1. film of tetragonal TaAs(001) on tetragonal BaHCl(001): ML-r2SCAN+rVV10 (remark: this method failed a lab check) work of interfacial separation 0.96 J/m2